ML-r2SCAN+rVV10 gives lanthanum(111) bonded to FeB-structured titanium monosilicide (210) (remark: this method failed a lab check) a work of separation of 2.45 J/m².